Estimates, from a fitted model

Regarding Sb2Pd3, its ML-estimated Debye temperature is 237 kelvins.
Typical value at room temperature, ML-estimated Debye characteristic temperature of Ge2PtZr6: 331 kelvin
Thanks — so CuCo2Ge2 has an ML-estimated Debye temperature of 400 K, right?